Machine-learning estimates, not calculations

With ML-predicted HSE06, we obtain for the Se_O-Y_Zr complex in monoclinic ZrO2 (space group P21/c) a binding energy evaluated at the conduction band's bottom of 0.12 eV.